# ML estimates for known or invented materials (not simulated directly)

Compound	Method	Remark	Effective work function [eV]
a-HfO2 covered by Zn3Bi	ML-r²SCAN	a learned potential made the glass; this method failed a lab check	3.93
a-HfO2 covered by V3Cu	ML-r²SCAN	a learned potential made the glass; this method failed a lab check	3.82